MgTiTa2O8 (P2, monoclinic) by ML-DFT (r2SCAN) -> effective mass of a hole (m*h) 3.6 m0